Formula & Method & Mass density [g/cm³] \\
\hline
amorphous Ga–Ge–Si–Se–S (9 at.% Ga, 12 at.% Ge, 20 at.% Si, 28 at.% Se and 31 at.% S) & an ML model of a learned potential & 3.1 \\
amorphous SiYO$_{x}$ (Si:Y = 93:7) & an ML model of a learned potential & 2.3 \\
amorphous Si72Ir21Ta7 oxide & an ML model of a learned potential & 3.1 \\
amorphous Ga–Si–Te–Se (25 at.% Ga, 3 at.% Si, 19 at.% Te and 53 at.% Se) & an ML model of a learned potential & 4.7 \\